Li2SrSiSe4 in Pmn21 was studied in ML-r²SCAN, where its crystallographic density Dx equals 3.7 g cm⁻³.
Within ML-r²SCAN, PdAlIrO6 in P-31c is found to have a crystallographic density Dx of 7.8 g cm⁻³.
Within ML-r²SCAN, NiMgPt4 in Fddd is found to have a crystallographic density Dx of 16 g cm⁻³.
Within ML-r²SCAN, MnNiIrS in I-4m2 is found to have a crystallographic density Dx of 10 g cm⁻³.
Within ML-r²SCAN, Co2ZrIn in Fm-3m is found to have a crystallographic density Dx of 8.7 g cm⁻³.
Li2BaSr(PO4)2 in P-3 was studied in ML-r²SCAN, where its crystallographic density Dx equals 4.0 g cm⁻³.
Within ML-r²SCAN, La4In2O in I4/mmm is found to have a crystallographic density Dx of 6.2 g cm⁻³.
Within ML-r2SCAN+rVV10, Cr2MoSe5 in P312 is found to have a crystallographic density Dx of 6.1 g cm⁻³.